Surrogate-model predictions

Formula; Theory; Remark; Work of separation [J/m²]
TiB2(0001) (P6/mmm) deposited on CaWO4(001) (I41/a); ML-r2SCAN+rVV10; this method failed a lab check: work of separation; 2.56
HoRh(111) (Pm-3m) deposited on LaCu2(10-11) (P6/mmm); ML-r2SCAN+rVV10; -; 2.88
CuAu3(100) (Pm-3m) deposited on MgSiN2(010) (Pna21); ML-r2SCAN+rVV10; this method failed a lab check: work of separation; 1.6
Imm2 Cu2GeTe3(010) on P42/mnm MgH2(100); ML-r2SCAN+rVV10; this method failed a lab check: work of separation; 0.62
PdSi(011) covered by CoAl(110); ML-r2SCAN+rVV10; this method has passed no lab check, and failed one on pairs that react; 2.99
TiH2(101) (I4/mmm) deposited on CuAu3(110) (Pm-3m); ML-r2SCAN+rVV10; -; 1.99
HoHg(100) (Pm-3m) deposited on MgCl2(0001) (P-3m1); ML-r2SCAN+rVV10; this method failed a lab check: work of separation; 0.38
Mo2C(010) (Pbcn) deposited on MnIr(110) (P4/mmm); ML-r2SCAN+rVV10; -; 4.37